Values estimated by a neural network for materials that may not exist.

When a-Zr23Sb36S41 (at.%) is calculated with ML-r2SCAN+rVV10 (remark: a learned potential made the glass), the Young's modulus (Y) is 42 GPa.